single-layer BiOCl in contact with VSe₂ | ML-r2SCAN+rVV10 with HSE06 band edges (remark: this method failed a lab check) | n-type barrier height: 0.55 eV
Hf2Ga on H-terminated diamond(110) | ML-r2SCAN meta-GGA | areal energy density of the interface: 0.83 J/m^2
amorphous Si75Bi25 oxide | ML-r2SCAN+rVV10 (remark: a learned potential made the glass) | ΔE_form: -2.62 eV/atom
Al₀.₇₁Zr₀.₂₄Nb₀.₀₅Ox glass | ML-r2SCAN+rVV10 (remark: a learned potential made the glass) | ΔE_form: -3.31 eV/atom
Ca2Cu3In (Fmmm) | ML-r2SCAN meta-GGA | Drude plasma frequency: 4.97 eV
Sr5SeO4 (P4/nmm) | ML-r2SCAN+rVV10 (remark: without LO-TO splitting) | highest Γ-point phonon frequency: 457 1/cm
CaS₄O₁₃ (C2/c) | ML-HSE06 hybrid DFT | estimated VBM–CBM gap: 7.26 eV
P₀.₇Ca₀.₃O₁.₂₅N₀.₅₃ on top of GaN | ML-r2SCAN with hybrid band edges (remark: a learned potential made the glass; this method failed a lab check) | CBO (P₀.₇Ca₀.₃O₁.₂₅N₀.₅₃ relative to GaN): 3.65 eV
CuBa₂(PO₄)₂ (I4cm) | ML-r2SCAN meta-GGA | shear modulus G: 28.5 GPa
amorphous Ge83Hf17 oxide | ML-r2SCAN+rVV10 (remark: a learned potential made the glass) | tensile modulus: 56 GPa
Ni₂ZrRh (Fm3̄m) | ML-r2SCAN meta-GGA (remark: without LO-TO splitting) | highest Γ-point phonon frequency: 229 1/cm
NiPd₃Sb₈ (P2/m) | ML-r2SCAN+rVV10 | B0: 98 GPa
single-layer ZrNCl in contact with Pd(100) | ML-r2SCAN+rVV10 | energy per unit area to separate the interface into unrelaxed slabs: 0.57 J/m^2
interface of NaNbO₃ with LaAlₓY₁₋ₓO₃ (x = 0.5), pseudomorphic on GdScO₃(001) | an ML model of a dielectric-dependent hybrid with spin–orbit coupling (remark: this method failed a lab check) | valence-band offset (NaNbO₃ minus LaAl₀.₅Y₀.₅O₃): 0.16 eV
Co5Ga2As2 (R-3m), Co and As on each other's sites, charge: 0 | ML-r2SCAN meta-GGA | defect formation energy E_form of a closely spaced antisite pair: 1.97 eV
SrMg₂As₂(0001) on top of GaAs(100), lattice match 2 | ML-r2SCAN+rVV10 with HSE06 band edges | valence-band offset (SrMg₂As₂ minus GaAs): -0.60 eV
In0.3125Ga0.6875N/Mg0.375Zn0.625O on ZnO(10−10) | ML-HSE06 with spin–orbit coupling (remark: this method failed a lab check) | conduction-band offset (Mg₀.₃₇₅Zn₀.₆₂₅O minus In₀.₃₁₂₅Ga₀.₆₈₇₅N): 0.88 eV
EuLu₂Po₄(210) surface (P2/m) | ML-r2SCAN meta-GGA | work function: 3.80 eV
Sn₀.₇₈Ga₀.₂₂Ox glass | ML-r2SCAN+rVV10 (remark: a learned potential made the glass) | tensile modulus: 131 GPa
Pd₃ON(101̄1) surface (R3̄) | ML-r2SCAN meta-GGA | work function: 5.13 eV
Pb₂InGaTe₅(101̄1) surface (P3m1) | ML-BEEF-vdW, on RPBE's structures | ΔE_ads of N* (DFT, BEEF-vdW): 1.67 eV
AuGa₂AsS₂ (P2₁), sulfur-site vacancy | ML-HSE06 hybrid DFT (remark: further charges may be stable) | charge-state transition level (-/0) referenced to the VBM: 1.05 eV
AgSbO3/PbZr0.5Ti0.5O3 on CaHfO3(001) | an ML model of a dielectric-dependent hybrid with spin–orbit coupling (remark: this method failed a lab check) | valence-band offset (AgSbO₃ minus PbZr₀.₅Ti₀.₅O₃): -0.37 eV
bilayer Ni₂PTe₂ | ML-r2SCAN+rVV10 (remark: this method failed a lab check) | energy per unit area required to separate the layers: 0.361 J/m^2